Output of a DFT surrogate for possibly hypothetical materials (not first-principles results)

With ML-r2SCAN, we obtain for a neutral B vacancy (V_B) in monoclinic CuMg₁₄BS₁₆ [Cm, No. 8] (B-rich chemical potentials) a formation enthalpy of 0.87 eV.